# Approximate values from a learned model for known or invented materials (not first-principles results)

Calculations on Al migration by the vacancy mechanism in Nb4AlC3 [P63/mmc] (path: the easiest) with ML-r²SCAN on a learned potential's paths yield a migration barrier Em of 0.71 eV.